Estimates, from a fitted model

For each compound: ML-estimated band gap [eV]; ML-estimated enthalpy of formation [eV/atom]; ML-estimated volume modulus [gigapascals]; ML-estimated highest optical phonon frequency [wavenumbers]
MnTe4: 0.55 -0.26 27.7 172
SrLu2S3.2Te0.8: 2.39 -2.2 64 303
Cd1.95Sr0.05FeH6: 2.45 0.02 57 1984
Ni(PO2)2: 3.73 -1.9 64 1130
MoSeO: 1.44 -1.3 68 600
Lu5GaO9: 5.39 -3.6 165 676
FePb6BrO7: 2.18 -1.2 41.1 601
Hg2Cu3In3S8: 1.14 -0.51 63 336
Ag0.928Na2.07Gd0.95La0.05Cl6: 4.34 -2.0 27.9 265
Cu0.03Mo0.97S2: 1.82 -1.0 55 471
Cs9Cd2Ir3F25: 1.90 -2.5 26.8 567
Zn3Al2Te6: 2.44 -0.61 37.7 316
LaZn2CuO4: 2.39 -2.1 118 678
Sr2InO3F: 4.19 -2.9 100 661
LiNa3HfS4: 3.34 -1.5 28.2 433
Bi0.38Sb1.62Se3: 0.95 -0.26 35.0 217
RuS1.568O0.392: 1.38 -0.75 195 530
Bi4Pd(GeO3)4: 2.64 -1.5 72 826
Tl2SeS3: 1.69 -0.21 22.1 391
TaAg3S4: 2.61 -0.54 24.2 405
Li2Ti3O7: 3.59 -3.1 122 831
Ca0.25Sr0.75O: 5.67 -3.1 96 363
Cs2SnBr1.8Cl4.2: 3.85 -1.7 10.5 299
Au2HgS2: 1.89 -0.12 40.5 376